Please note that all values here are machine-learned estimates of the indicated method's results, not actual calculations or measurements. Some random noise has been added.

When one Co atom in place of a host W atom as a nearest neighbour of a single Sc adatom in monolayer WSe2 (remark: all defects neutral) is treated with ML-HSE06, the pair binding energy is 3.7 eV.
At the ML-HSE06 level, the defect-pair binding energy for the first-neighbour pair formed by one B atom in place of a host Ce atom and Bi at a site normally held by O in CeO2 (Fm-3m) (remark: all defects neutral) is about 4.3 eV.
The ML-HSE06 functional places the neutral-pair binding energy (positive when the pair is more stable than its separate neutral parts) for substitutional Nb on the Y site in the first coordination shell of the Mn-on-Y substitution in Y2O3 (Ia-3) at about 0.87 eV.
The value we adopt for the ML-HSE06 neutral binding energy (referenced to the two isolated neutral defects, positive if pairing is favoured) of one Bi atom in place of a host Sb atom directly beside Cu occupying one Ga site in GaSb (F-43m) is about -0.27 eV.
For monolayer MoTe2 with a single As atom replacing Mo sitting right next to one W atom adsorbed on the sheet, the ML-HSE06 binding energy (neutral pair relative to its separate neutral parts, positive if bound) is 3.4 eV.
In the case of a defect pair in zinc-blende GaAs with O substituting for As next to Au on the Ga sublattice (remark: all defects neutral), the defect-pair binding energy from ML-HSE06 is about 1.5 eV.
Note on the nearest-neighbour configuration of Cl on the As sublattice and substitutional Nb on the Ga site in GaAs: pair binding energy (energy of the isolated neutral defects minus that of the neutral pair) with ML-HSE06 is 0.9 eV.
For the first-neighbour pair formed by a single Na interstitial and the Ag interstitial in bixbyite In2O3 (remark: all defects neutral), the defect-defect binding energy at the ML-HSE06 level of theory is 0.43 eV.
For reference, the ML-HSE06 defect-pair binding energy for a complex of Hf substituting for Te and the Sb_Mo substitutional defect at nearest-neighbour separation in monolayer MoTe2 (remark: all defects neutral) is about 1.9 eV.
The binding energy (drop in energy from two distant neutral defects to one neutral pair) that ML-HSE06 assigns to a single Ba atom replacing Si in the first coordination shell of Al substituting for Si in β-Si3N4 is about -0.9 eV.
In this work, the binding energy (drop in energy from two distant neutral defects to one neutral pair) for a single Al interstitial in the first coordination shell of a single F atom replacing Sb in GaSb (F-43m) at the ML-HSE06 level is 3.3 eV.
If you need the neutral binding energy (referenced to the two isolated neutral defects, positive if pairing is favoured) for an extra O atom between lattice sites paired with the Ag-on-B substitution at nearest-neighbour distance in cubic BN, ML-HSE06 gives 0.94 eV.
The ML-HSE06 value of the pairwise binding energy for substitutional Ta on the Ga site and interstitial C in adjacent positions in the zinc-blende GaSb lattice (remark: all defects neutral) is 3.0 eV.
If you need the association energy (energy released on pairing, with all species neutral) for W occupying one Ga site and Sb on the P sublattice in adjacent positions in the zinc-blende GaP lattice, ML-HSE06 gives 0.36 eV.
The pair binding energy (neutral charge states, negative if unbound) that ML-HSE06 assigns to a single Mo atom replacing Zr adjacent to Na at an interstitial site in monoclinic ZrO2 is about 4.0 eV.
The table lists the ML-HSE06 pair dissociation energy (energy needed to split the neutral pair into isolated neutral defects) for SrTiO3 (I4/mcm) containing one Pt atom in place of a host Sr atom and one S atom in place of a host O atom as nearest neighbours as 1.6 eV.
